Within ML-r²SCAN+rVV10, the MoSe₂(0001)/CrSi₂(101̄0) interface (remark: this method failed a lab check) is found to have a work per unit area to separate the interface into two free surfaces of 1.06 J/m2.

Within ML-r²SCAN, Mg and Ca on each other's sites in CaMg2MoN4 (Pmn21) (charge: 0) is found to have a close anti-site pair energy of 0.38 eV.

CrTi₂C₁₄ (P3̄m1, No. 164) was studied in ML-r²SCAN, where its mean linear CTE at 300 K equals 5.7 ppm/K.

Within ML-RPBE, the (11-20) surface of Nb4SiAg4 (R3) is found to have a DFT-RPBE adsorption energy E_ads of H of -0.56 eV.

Within ML-r²SCAN, Y₂TeSe₂ (Fdd2, No. 43) is found to have a shear modulus of elasticity of 25.1 GPa.

Within ML-r²SCAN with HSE06 band edges, the Ni₄B₃/O-terminated diamond(111) interface (remark: this method failed a lab check) is found to have an n-SBH of 3.09 eV.

Within ML-r²SCAN+rVV10, amorphous Ni38Al32Si30 oxide (remark: a learned potential made the glass) is found to have a mass per unit volume of 3.42 g/cm^3.

CoFe₃Se₄ (P6₃mc, No. 186) was studied in ML-r²SCAN+U, where its CBM effective mass equals 6.5 m_e.

a-Si₀.₄B₀.₃₇Al₀.₂₃O₀.₆₈N₀.₆₈ was studied in ML-r²SCAN with HSE06's shift (remark: a learned potential made the glass; this method failed a lab check), where its estimated Eg (Tauc) equals 5.05 eV.

Na₂SbAsSe₄ (C2, No. 5) was studied in ML-r²SCAN+rVV10, where its hole effective mass equals 0.67 m_e.

Within an ML model of a dielectric-dependent hybrid + SOC, Sr0.5Ca0.5TiO3/CaHfO3 on AgTaO3(001) (remark: this method failed a lab check) is found to have a valence band discontinuity ΔEv (positive if higher in the first layer) of 0.61 eV.

Ta2Ti9V4Ga3Ni6Ru12 (P63/mmc) was studied in ML-r²SCAN, where its estimated bandgap energy equals 0.00 eV.

Within ML-r²SCAN+rVV10, amorphous Hf66Fe21Na13 oxide (remark: a learned potential made the glass) is found to have an E-modulus of 122 GPa.

Within ML-r²SCAN+rVV10 with HSE06 band edges, SrF₂(111) on an AlInN₂(010) [wurtzite (10-10)] substrate is found to have a valence band discontinuity ΔEv (positive if higher in the film) of -4.34 eV.

amorphous 82.4HfO₂–7Al₂O₃–10.7ZrO₂ (mol%) was studied in ML-r²SCAN+rVV10 (remark: a learned potential made the glass), where its E-modulus equals 152 GPa.

Within an ML model of the study of adsorption in HSE06 (starting from r²SCAN's structures), the (210) surface of ZrTaN2 (Pnma) is found to have a hybrid-DFT (HSE06) adsorption energy for *H of -0.96 eV.

Within ML-r²SCAN, Fe₃MnB₈ (Pm, No. 6) is found to have a bulk modulus B of 282 GPa.

Within ML-HSE06, Cu₂Sc₃Y₃Si₂Se₁₄ (I4̄, No. 82) is found to have a formation energy per atom of -1.43 eV/atom.

Within ML-HSE06, a Mg-on-In substitution (Mg_In) in Ga₇InO₁₂ (P1̄, No. 2) (remark: further charges may be stable) is found to have an ε(0/1-) − Ev of 0.83 eV.

Y2ZrZn (P4/mmm) was studied in ML-r²SCAN, where its formation energy per atom equals -0.11 eV/atom.

Within ML-HSE06, a-Sb₂₈As₁₀Te₆₂ (remark: a learned potential made the glass) is found to have an estimated band gap excluding tail states of 1.18 eV.

Within ML-r²SCAN+rVV10, Ba₈As₅ (C2/m, No. 12) is found to have an estimated bandgap energy of 0.00 eV.

A pair of Ba_Nb and Nb_Ba antisite defects in NbBaO₃ (P6₃/mmc, No. 194) (charge: 0) was studied in ML-r²SCAN, where its close anti-site pair energy equals 7.11 eV.

the ZnTe/In₀.₂₅Al₀.₁₈₇₅Ga₀.₅₆₂₅As₀.₁₂₅Sb₀.₈₇₅ heterojunction, coherently strained to (001)-oriented InAs was studied in ML-HSE06 + SOC (remark: this method failed a lab check), where its conduction band discontinuity ΔEc (positive if higher in the second layer) equals -0.65 eV.

Within ML-r²SCAN, (C,In)Ox-inserted amorphous SiO₂/HfO₂ (inserted cations: 50% C, 50% In) (remark: a learned potential made the glass; this method failed a lab check; the HfO2 is largely crystalline) is found to have a threshold voltage shift of -0.242 V.

Within ML-r²SCAN, quasi-harmonic to first order, Au₅Pd₂Co₃Mg₂₀ (P6̄, No. 174) is found to have a mean linear thermal expansion coefficient at 300 K from r2SCAN of 16.2 ppm/K.

Within an ML model of a dielectric-dependent hybrid + SOC, the KTaₓNb₁₋ₓO₃ (x = 0.75)/NaNbₓSb₁₋ₓO₃ (x = 0.75) heterojunction, coherently strained to (001)-oriented SrTiO₃ (remark: this method failed a lab check) is found to have a conduction band discontinuity ΔEc (positive if higher in the second layer) of 0.10 eV.

amorphous SiO2/HfO2 with an oxide layer of 50% Ac and 50% Nb was studied in ML-r²SCAN (remark: a learned potential made the glass; this method failed a lab check; the HfO2 is largely crystalline), where its threshold voltage shift equals -0.388 V.

Within ML-r²SCAN with hybrid band edges, GaN with an amorphous ZrₓGe₁₋ₓO₂ (x = 0.9) overlayer (remark: a learned potential made the glass; this method failed a lab check) is found to have an electron barrier height of 1.42 eV.

Within ML-r²SCAN, the (111) surface of Sc₂AsP (Fd3̄m, No. 227) is found to have a surface energy per unit area of 1.74 J/m2.

Within ML-r²SCAN+rVV10, CrPSe2S2 (C2/m) (at 300 K) is found to have a monoisotopic lattice thermal conductivity of 7.9 W m-1 K-1.

CaHfO3/Ba0.5Sr0.5HfO3 on CaHfO3(001) was studied in an ML model of a dielectric-dependent hybrid + SOC (remark: this method failed a lab check), where its valence band discontinuity ΔEv (positive if higher in the first layer) equals 0.05 eV.